Surrogate-model predictions

ML-r2SCAN+rVV10 predicts that Fm-3m K2Pt(111) on R-3m Ca2AsI(0001) has an interface separation energy of 0.3 J/m2.
ML-r2SCAN+rVV10 predicts that Ga₂O₃(101̄1) (R3̄c) with a LuVO₄(110) (I4₁/amd) overlayer has an interface separation energy of 1.1 J/m2.
ML-r2SCAN+rVV10 predicts that ScGe₂(010) (Cmcm) with a TbTe(100) (Fm3̄m) overlayer has an interface separation energy of 1.3 J/m2.
ML-r2SCAN+rVV10 predicts that P42/mnm IrO2(110) on Fm-3m LaSb(100) has an interface separation energy of 2.7 J/m2.
ML-r2SCAN+rVV10 predicts that SnSe₂(0001) (P3̄m1) with a ThNiSn(110) (F4̄3m) overlayer has an interface separation energy of 2.1 J/m2.
ML-r2SCAN+rVV10 gives TiSi₂(021) (Cmcm) with a Ca(111) (Fm3̄m) overlayer an interface separation energy of 2.3 J/m2.
ML-r2SCAN+rVV10 predicts that BAs(111)B (F4̄3m) with a CuInO₂(011̄2) (R3̄m) overlayer has an interface separation energy of 1.2 J/m2.
ML-r2SCAN+rVV10 gives PdSe₂(001) (Pbca) with a Hf₂S(0001) (P6₃/mmc) overlayer (remark: this method failed a lab check: work of separation) an interface separation energy of 3.4 J/m2.
ML-r2SCAN+rVV10 gives Cu(110) (Fm3̄m) with a Mg(101̄0) (P6₃/mmc) overlayer an interface separation energy of 2.3 J/m2.
ML-r2SCAN+rVV10 gives Fm-3m HgPo(110) on I-42d CuGaSe2(110) (remark: this method failed a lab check: work of separation) an interface separation energy of 0.6 J/m2.
ML-r2SCAN+rVV10 predicts that I4/mmm ZrH2(101) on Fm-3m Al(110) has an interface separation energy of 1.9 J/m2.
ML-r2SCAN+rVV10 gives ZnO₂H₂(001) (P2₁2₁2₁) with a W₅Si₃(100) (I4/mcm) overlayer (remark: this method failed a lab check: work of separation) an interface separation energy of 1.5 J/m2.
ML-r2SCAN+rVV10 predicts that PtSi(100) (Pnma) with a Mg(101̄0) (P6₃/mmc) overlayer has an interface separation energy of 2.4 J/m2.
ML-r2SCAN+rVV10 predicts that MoC(112̄0) (P6̄m2) with a Rh(100) (Fm3̄m) overlayer has an interface separation energy of 4.9 J/m2.
ML-r2SCAN+rVV10 gives CdCN₂(011̄2) (R3̄m) with a Cs₂S(001) (Pnma) overlayer an interface separation energy of 0.5 J/m2.
ML-r2SCAN+rVV10 predicts that PtF₄(010) (Fdd2) with a MoS₂(0001) (R3m) overlayer has an interface separation energy of 0.4 J/m2.